Values estimated by a neural network for real and hypothetical materials

Task: estimate the ML-r²SCAN+rVV10 result for the Al-terminated Nb2AlC(0001)–Cu(111) interface (remark: this method failed a lab check).
Answer: equilibrium wetting angle θ_eq 25 °

Task: estimate the ML-r²SCAN+U shifted to the HSE06 gap result for Rb2YPu2ScO11 (C2/m).
Answer: Δn (long-wavelength limit) 0.126